| Formula | Symmetry | System | Method | Remark | Result |
|---|---|---|---|---|---|
| amorphous Al95B5 oxynitride with 45% N | - | - | ML-r2SCAN meta-GGA | a learned potential made the glass | static k value 9.1 |
| ScPtAl4 | Cmcm | (100) surface | ML-RPBE | - | ΔE_H (RPBE) -0.53 eV |
| CuAl5Te8 | F-43m | - | ML-r2SCAN+rVV10 | - | shear modulus 27.2 GPa |
| As-doped Cu at 700 K | - | - | ML-r2SCAN meta-GGA | - | Gibbs energy of GB segregation -0.59 eV |